{"formula": "K₃SiF₇", "sg": "P4/mbm", "xc": "ML-r²SCAN+rVV10", "electron effective mass m* [m0]": 0.57}